# Estimates from a network trained on simulations for real and hypothetical materials

[ML-r2SCAN+SOC] thiospinel MnSc2S4: hole-band spin splitting = 0.0 meV